Estimates from a network trained on simulations for real and hypothetical materials.

We ran ML-r²SCAN on the (11-20) surface of CaZn4S5 (space group P3m1) (from the bulk band edges) and found that its E_vac − E_VBM is 5.47 eV.

We ran ML-r2SCAN+rVV10 on Yb2MgSe4 spinel and found that its predicted band gap Eg is 0.00 eV.

When LaV(AsO4)2 (space group C2/m) is calculated with ML-HSE, the predicted band gap Eg is 3.37 eV.

We ran ML-r2SCAN+rVV10 on CrO2(101) on a rhombohedral Ga2O3(01-12) substrate (remark: this method failed a lab check) and found that its ideal work of separation is 2.22 J/m2.

When cesium cerium fluoride (CsCeF5) (space group C2/c) is calculated with ML-r²SCAN, the predicted band gap Eg is 3.04 eV.

We ran ML-r2SCAN+rVV10 on Ca2AsAt (space group R-3m) and found that its electron effective mass is 0.44 mₑ.

When amorphous Sn27Te55S18 is calculated with ML-r2SCAN+rVV10 (remark: a learned potential made the glass), the mass per unit volume is 5.47 g/cm^3.

When protactinium aluminum vanadium hydride (PaAlV2H3) (space group Fm-3m) is calculated with ML-r²SCAN, the E_form is -0.30 eV per atom.